At the ML-r2SCAN meta-GGA level, Sc₂Sr₂Sn (space group P4/mbm, tetragonal) shows a 550 nm reflectance of 47 %.